Approximate values: calculated results with some random noise added.

Approximate HSE06 | interstitial H (Hᵢ) diffusion in wurtzite beryllium oxide (singly positive) | 2D migration barrier in the (0 0 1) plane | about 0.42 eV
With the approximate r2SCAN functional, the max. ETS over solute jumps for Va_Zn-mediated Ni_Zn diffusion in zinc telluride (ZnTe) (doubly negative, unpaired electrons: 2) works out to 1.1 eV.
For the gallium nitride–In₀.₁₈₇₅Al₀.₁₈₇₅Ga₀.₆₂₅N heterointerface, pseudomorphic on GaN(0001) (remark: this method failed a lab check: barrier for holes), the valence band discontinuity ΔEv (positive if higher in GaN) expected from approximate HSE06 + spin-orbit coupling is -0.03 eV.
For a Hᵢ-Va_Hf pair in o-hafnium oxide (Pca2₁) (remark: the host may rearrange around v_Hf–H_i(+2); a lower state of v_Hf–H_i(+2) may be missing; the host may rearrange around v_Hf–H_i(+1)), the (+/2+) thermodynamic transition level above the valence band edge at the approximate HSE06 level of theory is 0.5 eV.
Using approximate HSE06, we find that the (0/+) thermodynamic transition level above the valence band edge for a Mn_Ga-Al_Ga pair in gallium nitride (GaN) is 1.28 eV.
The approximate HSE06 functional places the max. ETS over solute jumps for Va_As-mediated Sb_As diffusion in aluminum arsenide (AlAs) (singly negative) at 2.1 eV.
For the ΦBn for Ni2B on GaN(0001) (remark: this method failed its lab check), the approximate r2SCAN with HSE06 band edges value is about 1.25 eV.
